Surrogate-model predictions

surrogate r2SCAN+rVV10 run on cubic AlSb(110)/monoclinic As2Se3(010) stack finished: work of separation = 0.46 J m⁻²
surrogate r2SCAN+rVV10 run on monoclinic Pd5B2(201)/orthorhombic PbCl2(001) stack (remark: this method failed a lab check: work of separation) finished: work of separation = 0.85 J m⁻²
surrogate r2SCAN+rVV10 run on P63/mmc Ho(10-10) on Fd-3m YNi2(100) finished: work of separation = 3.11 J m⁻²
surrogate r2SCAN+rVV10 run on F-43m InP(110) on F-43m AlAs(110) finished: work of separation = 1.91 J m⁻²